Surrogate-model predictions

[surrogate r2SCAN] BeO (space group P63mc), Ru migration by the interstitial mechanism, wurtzite, charge +2: migration barrier = 2.23 eV